Estimates from a network trained on simulations for real and hypothetical materials:

ML-r²SCAN+rVV10 run on Al2 Cd1 Te4 [#7], T = 300 K finished: lattice thermal conductivity κL = 3.10 W/(m K)
ML-DFT-r2SCAN run on Sr2FeF7 [P21/c], at 300 K finished: lattice thermal conductivity κL = 1.24 W/(m K)
ML-r²SCAN+rVV10 run on Ca1 K2 O4 Ti1 [#31], T = 300 K finished: lattice thermal conductivity κL = 2.29 W/(m K)
ML-DFT-r2SCAN run on O8 Sr1 Ti1 V2 [#12], T = 300 K finished: lattice thermal conductivity κL = 2.13 W/(m K)